Estimates, from a fitted model

For each compound: ML-estimated formation enthalpy per atom [eV/atom]; ML-estimated highest optical phonon frequency [cm^-1]; ML-estimated Debye temperature [kelvin]
YAgO2 | -2.53 600 304
HPt | 0.09 740 262
calcium iridium platinum fluoride (CaIr0.1Pt0.9F6) | -2.52 620 213
MgSb6 | -0.13 190 199
strontium zinc iron nitride (Sr2ZnFeN3) | -0.66 730 365
Cs11Tb3MgGaF25 | -3.48 510 217
indium sulfide iodide (InSI) | -0.67 340 149
Sn2PFO4 (Ama2) | -2.08 1100 251
Mo4Ir (P-1) | -0.07 270 386
europium silicide (Eu3Si8) | -0.47 400 370
SiNi2H2O5 | -1.78 2500 556
Lu5Sn3 | -0.75 190 232
I2O7 | -0.14 910 275
TmSc intermetallic | -0.11 180 231
LaSm2O3F3 | -4.18 540 379
chromium sulfide (Cr7S8) (C2/m) | -0.86 340 316